{"compound": "Mg3Al3Ni2Sn", "space_group": "Pnma", "method": "ML-r²SCAN+rVV10, from the Fermi surface", "mean plasma frequency [eV]": 4.53}
{"compound": "Ho3GaS6", "space_group": "Cmc21", "system": "Ga vacancy, in the growth that favours it most", "method": "ML-r²SCAN with HSE06 band edges", "remark": "further charges may be stable", "formation energy with Fermi level in mid gap [eV]": 1.73}
{"compound": "SrPdSb", "space_group": "P-6m2", "method": "ML-DFT (r2SCAN)", "plasma frequency [eV]": 4.67}
{"compound": "Y6AuTe3Se2", "space_group": "C2/m", "method": "ML-DFT (r2SCAN)", "phonon-limited resistivity at 300 K [μΩ cm]": 68}
{"compound": "MoO3 (100)/CaCN2 (01-12)", "method": "ML-r²SCAN+rVV10", "remark": "this method failed a lab check", "work of separation [J/m²]": 0.38}
{"compound": "MoN (10-11)/MgTe (11-20) interface", "method": "ML-r²SCAN+rVV10 with HSE06 band edges", "remark": "this method failed a lab check", "electron barrier [eV]": 1.20}
{"compound": "HfPd3 deposited on 6H-SiC (0001)", "method": "ML-r²SCAN with HSE06 band edges", "remark": "this method failed a lab check", "electron barrier [eV]": 1.31}
{"compound": "Ni3Al deposited on O-terminated diamond (110)", "method": "ML-r²SCAN with HSE06 band edges", "remark": "this method failed a lab check", "electron barrier [eV]": 3.69}
{"compound": "Pd8PtSb2", "space_group": "R-3m", "method": "ML-DFT (r2SCAN)", "shear modulus [GPa]": 38.1}
{"compound": "monolayer WSSe (S side down) on Hf(10-10)", "method": "ML-r²SCAN+rVV10", "unrelaxed work of separation [J/m²]": 3.25}
{"compound": "(01-2)-oriented C4H2O3Cl2 surface", "space_group": "P-1", "system": "from the bulk band edges", "method": "ML-DFT (r2SCAN)", "ionization energy [eV]": 6.76}
{"compound": "rubidium chromate", "space_group": "Pnma", "method": "ML-r²SCAN+U", "remark": "without LO-TO splitting", "highest zone-center phonon [cm⁻¹]": 955}
{"compound": "(110)-oriented RbSiHSe3 surface", "space_group": "C2/m", "method": "ML-r²SCAN+rVV10", "surface energy [J/m²]": 0.21}
{"compound": "calcium nitride", "space_group": "I4/m", "method": "ML-DFT (r2SCAN)", "remark": "without LO-TO splitting", "highest zone-center phonon [cm⁻¹]": 476}
{"compound": "Nb2O5 (100)/NiAl (110) interface", "method": "ML-r²SCAN+rVV10 with HSE06 band edges", "electron barrier [eV]": 0.36}
{"compound": "CuAlSeS", "space_group": "I212121", "system": "C on Se's site", "method": "ML-r²SCAN with HSE06 band edges", "remark": "further charges may be stable", "transition level above valence band (0/-1) [eV]": 0.79}